Estimates for ideal, clean interfaces

Within ML-predicted r2SCAN+rVV10, Ti5Si3 (10-10) on a Na (100) substrate is found to have a separation work of 1.2 J/m^2. Ta(110) on Y-ended YB2(0001) (aluminium diboride structure) was studied in ML-predicted r2SCAN+rVV10 (remark: this method has passed no lab check, and failed one on pairs that react), where its ideal work of separation (W_sep) equals 2.9 J/m^2. Within ML-predicted r2SCAN+rVV10, P63/mmc Ru(10-10) on Fd-3m Fe3O4(100) is found to have a separation work of 3.5 J/m^2. In (001) on a SiTe2 (01-11) substrate was studied in ML-predicted r2SCAN+rVV10, where its separation work equals 0.7 J/m^2. CaTe (100) on a SnS2 (0001) substrate was studied in ML-predicted r2SCAN+rVV10, where its separation work equals 0.3 J/m^2. Within ML-predicted r2SCAN+rVV10, MoSi2 (110) on a CoAsS (010) substrate (remark: this method failed a lab check: work of separation) is found to have a separation work of 1.8 J/m^2. Within ML-predicted r2SCAN+rVV10, Fm-3m RbI(100) on Pm-3m RbGeI3(100) is found to have a separation work of 0.2 J/m^2. hexagonal Co (0001) on a K2UO4 (001) substrate was studied in ML-predicted r2SCAN+rVV10 (remark: this method failed a lab check: work of separation), where its separation work equals 0.4 J/m^2. Within ML-predicted r2SCAN+rVV10, Im-3m Nb(110) on Fd-3m ZnAl2O4(110) (remark: this method failed a lab check: work of separation) is found to have a separation work of 2.4 J/m^2. Al (001) on top of TaN (110) (rock salt structure) was studied in ML-predicted r2SCAN+rVV10 (remark: this method has passed no lab check, and failed one on pairs that react), where its ideal work of separation (W_sep) equals 3.2 J/m^2. Within ML-predicted r2SCAN+rVV10, NbB (111) on a SrMg2Sb2 (10-11) substrate (remark: this method failed a lab check: work of separation) is found to have a separation work of 1.7 J/m^2. Within ML-predicted r2SCAN+rVV10, V2AlC (0001) on a K3Sb (0001) substrate (remark: this method failed a lab check: work of separation) is found to have a separation work of 0.8 J/m^2. TaB2 (0001) on a NiSb2 (101) substrate was studied in ML-predicted r2SCAN+rVV10, where its separation work equals 3.1 J/m^2. Pnma SrCaSn(100) on P42/nmc HgI2(001) was studied in ML-predicted r2SCAN+rVV10, where its separation work equals 1.4 J/m^2. Within ML-predicted r2SCAN+rVV10, A15 W (111) on a Sr3SnO (100) substrate is found to have a separation work of 2.5 J/m^2. Within ML-predicted r2SCAN+rVV10, P63/mmc Be(0001) on I4/m Ga2Te5(100) (remark: this method failed a lab check: work of separation) is found to have a separation work of 0.4 J/m^2. Within ML-predicted r2SCAN+rVV10, Im-3m Mo(111) on I4/m Zr5Te4(100) is found to have a separation work of 2.4 J/m^2. LiCl (100) on a CaO2 (001) substrate was studied in ML-predicted r2SCAN+rVV10, where its separation work equals 0.3 J/m^2. Within ML-predicted r2SCAN+rVV10, TiCoSb (100) on a ZnGa2O4 (100) substrate is found to have a separation work of 2.8 J/m^2. Within ML-predicted r2SCAN+rVV10, TmAu (111) on a ZnTe (110) substrate (remark: this method failed a lab check: work of separation) is found to have a separation work of 1.5 J/m^2. Within ML-predicted r2SCAN+rVV10, SrMg (111) on an AuZn (111) substrate is found to have a separation work of 2.7 J/m^2. Within ML-predicted r2SCAN+rVV10, Pd7Se2 (10-1) on a LiCl (100) substrate (remark: this method failed a lab check: work of separation) is found to have a separation work of 0.5 J/m^2. Within ML-predicted r2SCAN+rVV10, P63/mmc Lu(10-10) on F-43m ZnSe(100) (remark: this method failed a lab check: work of separation) is found to have a separation work of 2.8 J/m^2. hexagonal BN (0001) on a MgPdF6 (0001) substrate was studied in ML-predicted r2SCAN+rVV10, where its separation work equals 0.7 J/m^2.